Machine-learning estimates, not calculations

ML-HSE06 run on bixbyite In2O3 (Ia-3), one Y atom in place of a host In atom as a nearest neighbour of the Cd_In substitutional defect finished: complex binding energy, Cd_In(0) + Y_In(0) → Cd_In–Y_In(0) = 0.11 eV